## Rb6Br5F [C2/m, #12]
ML-r2SCAN+rVV10 shifted to the HSE06 gap results
Abbe's number: 41.2

## Rb2UICl5 [Cm, #8]
ML-r2SCAN+U results
density of states effective mass for electrons: 10.8 m_e

## C2/m In2Si2O7(110) on F-43m ZnTe(111)B
ML-r2SCAN+rVV10 results
interfacial dipole: -0.23 eV

## Tb2YbBr3O3 [P4/nmm, #129], at 300 K
ML-r2SCAN meta-GGA results
phonon thermal conductivity (κ_ph): 3.7 W/m·K

## Cr2Pd [I4/mmm, #139]
ML-r2SCAN meta-GGA results
g(E_F): 0.591 per eV per atom

## PdMo6O4(AsO4)4 [P-1, #2]
ML-r2SCAN meta-GGA results
C12: 40 GPa

## CaMg2In2 [I4/mmm, #139]
ML-r2SCAN meta-GGA results
reflectance at a wavelength of 650 nm: 67.9 %

## CuKTe2 [P21/m]
ML-r2SCAN+rVV10 results
minimum plasma frequency: 0.29 eV